Rough figures, taken from calculations and perturbed at random.

In this work, the metastable (2+/+) defect level below the bottom of the conduction band for a fluorine–carbon defect pair (F_i–C_O) in low quartz (silicon(IV) oxide) (remark: C_O–F_i can rearrange into a lower defect) at the approximate DFT-HSE06 level is 7.27 eV.
Within approximate HSE06 + spin-orbit coupling, the n-SBH change for Al_Si at the a-Ti0.50(Si,Ge)0.50/Si0.5Ge0.5 contact (sample 5, plane 2, site 2, neighbours: 2 Ge, 2 Si) comes to about 0.48 eV.
The n-SBH change that approximate HSE06 + spin-orbit coupling assigns to Al for Ge in plane 3 (site 4, with 3 Ge and 1 Si as neighbours) at a contact of amorphous Ti0.62(Si,Ge)0.38 on Si0.5Ge0.5, sample 2 is about 0.5 eV.
With approximate DFT-r2SCAN, the E_seg (relative to bulk In0.5Ga0.5As) for Bi substituting for As or P at the In0.5Ga0.5As/InP(001) interface (0.72 x 10^14 cm^-2) is about 0.06 eV.
According to approximate DFT-r2SCAN, the ΔEm for 3D migration for Cl migration by the interstitial mechanism in Ge (Fd-3m, diamond-cubic, charge +1) equals about 2.0 eV.
Going by approximate DFT-r2SCAN, the unrelaxed work of separation for the crystalline Ir–amorphous Al2O3 interface, interfacial oxygen 7 nm⁻² (remark: a learned potential made the glass) should be 1.74 J/m2.
When Ni(111) on VC(001) (rock salt structure) is treated with approximate r2SCAN+rVV10, the work of separation W_sep is 3.45 J/m2.
Q: What is the approximate DFT-r2SCAN binding energy of the complex (positive if bound) for (Mg_Zr-N_O)^{3-} from Mg_Zr^{2-} + N_O^{-} for a nitrogen–magnesium defect pair (NO–MgZr) in baddeleyite (zirconium(IV) oxide)? A: about -0.80 eV.
If approximate r2SCAN+rVV10 with HSE06 band edges is used for a tetragonal Rb2HgO2(001)/tetragonal BaS3(100) junction, the resulting conduction band offset (Rb2HgO2 relative to BaS3) is about 2.30 eV.
The short answer is that the approximate DFT-HSE06 valence band offset (Si0.5Ge0.5 relative to Ge) for the interface of Si0.5Ge0.5 on Ge(001) (remark: the alloy is an ordered stand-in) is -0.11 eV.
At the approximate r2SCAN+rVV10 with HSE06 band edges level, the EF − Ev at the interface for the tetragonal Ni3P(110)/rhombohedral GeTe(11-20) contact (remark: this method failed a lab check: a barrier's change between two metals on one substrate) is 0.0 eV.
[approximate DFT-HSE06] The (2−/3−) defect level above the top of the valence band for a germanium vacancy (VGe) in zincblende GeSi (alloy in an ordered configuration) (remark: v_Ge(-2) can rearrange into a lower defect; v_Ge(-3) can rearrange into a lower defect) is 1.37 eV.
The approximate r2SCAN+rVV10 unrelaxed work of separation W_sep for monolayer ZrSe3 on graphite is about 0.62 J/m2.
For a vacancy–phosphorus defect pair (VTe–PTe) in cubic zinc telluride (ZnTe) (No. 216) (remark: P_Te–v_Te can rearrange into a lower defect), the metastable (+/0) defect level above the top of the valence band expected from approximate DFT-r2SCAN is 1.8 eV.
In the case of substitutional Te on the N site at the AlN/GaN(0001) interface (2.85 x 10^14 cm^-2), the partitioning energy (bulk AlN minus bulk GaN) from approximate DFT-r2SCAN is 1.26 eV.
Our approximate DFT-r2SCAN estimate of the (2+/0) defect level above the top of the valence band for interstitial F next to interstitial F in 4H-SiC (P63mc) (remark: the host may rearrange around F_i–F_i(+2)) is about 0.94 eV.
Estimated per-defect segregation energy for a (10-15) grain boundary in Ru with C in hole 3 and O for its tight atom (approximate r2SCAN (Ansatz, on a learned potential's structure, mesh ang: 32)): -1.6 eV.
Within the approximate DFT-HSE06 approximation, the (+/0) defect level below the bottom of the conduction band for a tin–gallium defect pair (SnSi–GaSi) in diamond cubic elemental silicon (No. 227) (remark: Ga_Si–Sn_Si(+1) may not be converged) takes the value about 1.4 eV.
